Machine-learning estimates, not calculations

crystal & symmetry & case & method & result \\
\hline
wurtzite gallium nitride & P6$_{3}$mc & pair made of substitutional Hf on the Ga site and substitutional Mg on the Ga site & estimated HSE06 & binding energy (positive if they attract) (between neutral defects) 3.61 eV \\
4H-silicon carbide & - & pair made of substitutional S on the C site and substitutional Se on the C site & ML-HSE06 & binding energy (positive if they attract) (Fermi level at mid-gap) -1.77 eV \\
monoclinic hafnia & - & pair made of substitutional Al on the Hf site and Cr at an interstitial site & estimated HSE06 & binding energy (positive if they attract) (Al_Hf(-1) + Cr_i(+1) → Al_Hf–Cr_i(0)) 1.11 eV \\
monoclinic ZrO2 & P21/c & Ag on Zr's site next to C on O's site & ML-predicted HSE06 & binding energy (positive if they attract) (Fermi level at the host's own trapped hole's level) 1.6 eV \\